# Neural-network predictions for possibly hypothetical materials (not calculations)

formula & space group & theory & m_e* [m₀] \\
\hline
Sn₅TiO₁₂ & Cmmm, orthorhombic & ML-r²SCAN & 0.59 \\
CrO₂Cl₂ & P2₁2₁2₁, orthorhombic & ML-r2SCAN+rVV10 & 14.3 \\
Na2Ce2MoSiO6(NO3)2 & P-1 & ML-r2SCAN+U & 28 \\
ErDySO₂ & P6₃/mmc, hexagonal & ML-r²SCAN & 0.66 \\
CsBrI & I4/mmm, tetragonal & ML-r2SCAN+rVV10 & 1.36 \\
SrTaBe₂Po₂Te₃Au & P1̄, triclinic & ML-r2SCAN+rVV10 & 0.79 \\
ZnBaRbIO₆ & F4̄3m, cubic & ML-r²SCAN & 0.230 \\
Mo₄GdNa₅O₁₆ & I4₁/a, tetragonal & ML-r²SCAN & 5.3 \\